Surrogate-model predictions

compound & theory & remark & work of separation [J/m²] \\
\hline
tetragonal zinc gallium telluride (100) on top of cubic strontium fluoride (110) & ML-estimated r²SCAN+rVV10 & - & 0.18 \\
MgCu2-type NdPt2(110) on top of orthorhombic Ir2Si(010) & ML-estimated r²SCAN+rVV10 & - & 3.69 \\
I41/amd YSi2(001) on I4/mmm K2HgO2(001) & ML-estimated r²SCAN+rVV10 & this method failed a lab check: work of separation & 1.43 \\
monoclinic tantalum triselenide (001) on top of tetragonal titanium aluminide (101) & ML-estimated r²SCAN+rVV10 & - & 1.8 \\
osmium(0001) bonded to matlockite-type lanthanum oxychloride (001) & ML-estimated r²SCAN+rVV10 & this method failed a lab check: a work of adhesion's change between two substrates & 0.67 \\
NaCl-type protactinium nitride (100) on top of titanium disilicide (001) [Cmcm] & ML-estimated r²SCAN+rVV10 & - & 2.25 \\
B2 TmTl(110) on top of orthorhombic Ti9Se2(010) & ML-estimated r²SCAN+rVV10 & - & 2.05 \\
CsCl-type TbMg(100) on top of body-centered cubic molybdenum(111) & ML-estimated r²SCAN+rVV10 & - & 3.38 \\
Fd-3m TiW(100) [bcc (100)] on Pnnm CrB4(100) & ML-estimated r²SCAN+rVV10 & - & 5.87 \\
rhombohedral NaTmS2(10-14) on top of orthorhombic bismuth metasilicate (100) & ML-estimated r²SCAN+rVV10 & - & 1.1 \\
magnesium(0001) bonded to lithium niobate-type lithium tantalate (10−10) & ML-estimated r²SCAN+rVV10 & this method failed a lab check: a work of adhesion's change between two substrates & 1.16 \\
tetragonal titanium trialuminide (112) on top of 3C-Ag(111) & ML-estimated r²SCAN+rVV10 & - & 2.28 \\